These calculated values have been blurred a little, so none is exact.

When Zr hopping between interstitial positions in orthorhombic yttrium fluoride (q=+4) (remark: The lowest form's or the saddle's largest moves, in the smaller cell and then in HSE06, add up to over 0.8 Å, so HSE06's value is less sure) is treated with approximate r2SCAN meta-GGA, the migration barrier (along [0 1 0]) is 1.2 eV.
The binding energy (positive if they attract) (between neutral defects) for a pair made of a substitutional Na impurity at the Sr site and a missing O atom in tetragonal strontium titanate (remark: sensitive to the host's soft mode; the perfect host can distort, which the reference lacks), according to approximate HSE06 hybrid DFT, is 2.57 eV.
Within approximate HSE06 hybrid DFT, the binding energy (positive if they attract) (between neutral defects) for Mg on Al's site next to N on O's site in α-Al2O3 (R-3c) comes to 1.02 eV.
Going by approximate HSE06 hybrid DFT, the binding energy (positive if they attract) (Fermi level at the conduction band's bottom) for a pair made of a missing C atom and a missing Si atom in 4H-silicon carbide (remark: v_Si(-4) may not be converged; v_Si can rearrange into a lower defect) should be about 2.68 eV.
For a pair made of a substitutional S impurity at the O site and Cu at an interstitial site in alpha-quartz silica (remark: the host may rearrange around S_O–Cu_i(-1); the host may rearrange around Cu_i(-1)), the binding energy (positive if they attract) (S_O(0) + Cu_i(-1) → S_O–Cu_i(-1)) at the approximate PBE0 level of theory is 0.28 eV.
Checked the approximate HSE06 hybrid DFT metastable transition level above valence band (+4/+3) for Cl on O's site next to a vacancy of O in monoclinic ZrO2 (P21/c) and got 0.2 eV.
According to approximate r2SCAN meta-GGA, the top of the highest hop in which the guest moves for Si migration by the vacancy mechanism in Au (Fm-3m, fcc, on Au's site, paired with a vacancy of Au) equals 0.4 eV.
